These calculated values have been blurred a little, so none is exact

1. cuprite (Cu2O), H at an interstitial site immediately neighbouring a single Cl atom replacing O: approximate HSE06 +1/0 ionization level above the VBM 0.47 eV
2. HfZrO4 in Pc, N occupying one O site next to the Sr-on-Hf substitution, an ordered alloy: approximate HSE06 transition level above valence band (-1/-3) 3.13 eV
3. α-Al2O3, complex of Ge on the Al sublattice and the Hf-on-Al substitution at nearest-neighbour separation: approximate HSE06 transition level above valence band (0/-1) 6.2 eV
4. wurtzite AlN, Li on Al's site next to Li on Al's site: approximate HSE06 (remark: Li_Al–Li_Al can rearrange into a lower defect) -2/-3 ionization level above the VBM 2.13 eV
5. α-quartz SiO2, nearest-neighbour pair of the As_Si substitutional defect and the O monovacancy: approximate HSE06 (remark: As_Si–v_O(+3) may not be converged; the host may rearrange around As_Si–v_O(+2); As_Si–v_O(+2) may not be converged; at or just beyond a band edge in HSE06) thermodynamic +3/+2 level above the valence band 0.11 eV
6. monoclinic HfO2, hafnium vacancy: approximate HSE06 (remark: the host may rearrange around v_Hf(-1); v_Hf(-4) may not be converged) transition level above valence band (-1/-4) 1.53 eV
7. wurtzite BeO in P63mc, F_O-F_O pair: approximate HSE06 (remark: F_O–F_O(-3) may not be converged) -2/-3 thermodynamic level (from VBM) 8.04 eV
8. SiGe, ordered as zinc blende (the real alloy is random), Sb_Si-V_Si pair: approximate HSE06 (remark: Sb_Si–v_Si(-1) can rearrange into a lower defect; Sb_Si–v_Si(-2) can rearrange into a lower defect; Sb_Si–v_Si can rearrange into a lower defect) transition level above valence band (-1/-2) 0.77 eV
9. monoclinic ZrO2 in P21/c, complex of magnesium at a zirconium site and a H_i interstitial: approximate HSE06 (remark: the host may rearrange around Mg_Zr–H_i(+1)) +1/-1 level relative to the VBM 1.61 eV
10. β-Ga2O3, nearest-neighbor pair of a Zn_Ga substitution and substitutional Mg on the Ga sublattice: approximate HSE06 ε(0/-1) − E_V 0.91 eV
11. C in Fd-3m, first-neighbour pair formed by the Mg-on-C substitution and the C vacancy: approximate HSE06 transition level above valence band (-1/-2) 3.34 eV
12. 4H-silicon carbide, silicon-site vanadium adjacent to a carbon-site vacancy: approximate DFT-HSE06 transition level above valence band (+2/+1) 0.61 eV